## BaLa6Mg2 in C2/m
ML-r2SCAN meta-GGA results
mean interband ε2 from 800 to 2500 nm: 49.9

## Nb2RuB2 in P4/mnc
ML-r2SCAN meta-GGA results
mean interband ε2 from 800 to 2500 nm: 43.9

## MgRuAl3 in Pnma
ML-r2SCAN meta-GGA results
mean interband ε2 from 800 to 2500 nm: 41.7

## Ba2Ca4SiBi2O8 in Cmmm
ML-r2SCAN meta-GGA results
mean interband ε2 from 800 to 2500 nm: 1.3

## Ag4Mo15Tc in P4/mmm
ML-r2SCAN meta-GGA results
mean interband ε2 from 800 to 2500 nm: 67.1

## NbNiCuRh in F-43m
ML-r2SCAN meta-GGA results
mean interband ε2 from 800 to 2500 nm: 35.5

## TiGe2Cu2 in Immm
ML-r2SCAN meta-GGA results
mean interband ε2 from 800 to 2500 nm: 37.2

## NbIn4MoPt6Au5 in P63mc
ML-r2SCAN meta-GGA results
mean interband ε2 from 800 to 2500 nm: 44.0

## La2Mn6Cr7Ge4 in P-62m
ML-r2SCAN meta-GGA results
mean interband ε2 from 800 to 2500 nm: 26.9

## SrMg9Ir3 in C2/m
ML-r2SCAN meta-GGA results
mean interband ε2 from 800 to 2500 nm: 41.9

## Ca2Fe4NiPdAu in Amm2
ML-r2SCAN meta-GGA results
mean interband ε2 from 800 to 2500 nm: 39.5

## CrCoRh2 in P4/mmm
ML-r2SCAN meta-GGA results
mean interband ε2 from 800 to 2500 nm: 48.0

## LaMg2ScPd9Se4 in P21/m
ML-r2SCAN meta-GGA results
mean interband ε2 from 800 to 2500 nm: 24.8

## Ti2Nb3Rh in P63/mmc
ML-r2SCAN meta-GGA results
mean interband ε2 from 800 to 2500 nm: 63.8

## Sr2LaY2Ag9Rh in P-6m2
ML-r2SCAN meta-GGA results
mean interband ε2 from 800 to 2500 nm: 39.7

## CaPt2In in P63/mmc
ML-r2SCAN meta-GGA results
mean interband ε2 from 800 to 2500 nm: 36.0

## TiMnGa in P63/mmc
ML-r2SCAN meta-GGA results
mean interband ε2 from 800 to 2500 nm: 28.7

## Ti3WFe4 in P4/mmm
ML-r2SCAN meta-GGA results
mean interband ε2 from 800 to 2500 nm: 37.1

## Sc6Cu5Au in Cmmm
ML-r2SCAN meta-GGA results
mean interband ε2 from 800 to 2500 nm: 21.7

## ordered Nb4In0.25Ga0.75Ni2Ge in P-6m2
ML-r2SCAN meta-GGA results
mean interband ε2 from 800 to 2500 nm: 45.0

## LaNi2B2C in I4/mmm
ML-r2SCAN meta-GGA results
mean interband ε2 from 800 to 2500 nm: 16.0

## Ti7In3Rh3Au2 in Pca21
ML-r2SCAN meta-GGA results
mean interband ε2 from 800 to 2500 nm: 43.3

## La2Cu3Zn2 in C2/m
ML-r2SCAN meta-GGA results
mean interband ε2 from 800 to 2500 nm: 47.9

## La5Pd6Sn6 in Im-3m
ML-r2SCAN meta-GGA results
mean interband ε2 from 800 to 2500 nm: 27.6

## Sr11La4Cu3Sb10Ru8 in I4/mmm
ML-r2SCAN+rVV10 results
mean interband ε2 from 800 to 2500 nm: 15.4

## Sr3Co2Zn9 in Pmm2
ML-r2SCAN meta-GGA results
mean interband ε2 from 800 to 2500 nm: 44.2

## ordered Mg0.2Zn0.8Pt in P4/mmm
ML-r2SCAN meta-GGA results
mean interband ε2 from 800 to 2500 nm: 18.5

## Sn3RuOs2Ga3 in P-62m
ML-r2SCAN meta-GGA results
mean interband ε2 from 800 to 2500 nm: 27.0

## BaThSi in P4/nmm
ML-r2SCAN meta-GGA results
mean interband ε2 from 800 to 2500 nm: 18.9

## LuU4O4W5 in I4/mmm
ML-r2SCAN meta-GGA results
mean interband ε2 from 800 to 2500 nm: 33.8

## Sc4Ti3Ga6Ir8Au in P1
ML-r2SCAN meta-GGA results
mean interband ε2 from 800 to 2500 nm: 26.6

## Sc8Al4GaGe3 in P-3m1
ML-r2SCAN meta-GGA results
mean interband ε2 from 800 to 2500 nm: 28.6